Sr$_{2}$BiVO$_{6}$ (space group Cmc2$_{1}$), Sn-on-Bi substitution, under the most favorable growth conditions for the defect | ML-r2SCAN with HSE06 band edges (remark: further charges may be stable) | defect formation energy at mid-gap: 1.2 eV
Be$_{2}$GeSnAs$_{4}$ (space group I-4), Sb-on-Sn substitution, under the most favorable growth conditions for the defect | ML-r2SCAN+rVV10 with HSE06 band edges (remark: further charges may be stable) | defect formation energy at mid-gap: 0.8 eV
Lu$_{2}$Zr$_{4}$O$_{11}$ (space group P6$_{3}$/mmc), O self-interstitial, under the most favorable growth conditions for the defect | ML-r2SCAN with HSE06 band edges (remark: further charges may be stable) | defect formation energy at mid-gap: 0.7 eV
CuHg$_{2}$GaS$_{4}$ (space group I-4), Tm-on-Cu substitution, under the most favorable growth conditions for the defect | ML-r2SCAN with HSE06 band edges (remark: further charges may be stable) | defect formation energy at mid-gap: 1.1 eV
BaBe$_{2}$N$_{2}$ (space group I4/mcm), I interstitial defect | an ML model of the study of a defect (r2SCAN, against HSE06's band edges) (remark: further charges may be stable) | E$_{form}$ (mid-gap Fermi level, growth conditions favoring the defect): 6.4 eV
C$_{10}$H$_{8}$O$_{5}$ (space group P-1), H-site vacancy, under the most favorable growth conditions for the defect | ML-r2SCAN+rVV10 with HSE06 band edges (remark: further charges may be stable) | defect formation energy at mid-gap: 1.5 eV
Zr$_{3}$SiO$_{8}$ (space group I-42m), Al-on-Si substitution, under the most favorable growth conditions for the defect | ML-r2SCAN with HSE06 band edges (remark: further charges may be stable) | defect formation energy at mid-gap: -0.3 eV
Li$_{2}$GeTe$_{2}$S (space group Cmc2$_{1}$), H interstitial defect, under the most favorable growth conditions for the defect | ML-r2SCAN+rVV10 with HSE06 band edges (remark: further charges may be stable) | defect formation energy at mid-gap: 1.4 eV